crystal	space group	theory	CBM effective mass [m_0]
Ba2 Cr1 Ge1 O6	P63/mmc, no. 194	ML-r²SCAN+U	6.8